A fitted model's guesses for known or invented materials.

hexagonal MgTe (magnesium telluride) (P63mc), nitrogen incorporated on the tellurium sublattice / ML-r²SCAN+rVV10 with HSE06 band edges (remark: further charges may be stable) / acceptor ionization energy (0/1−) 0.5 eV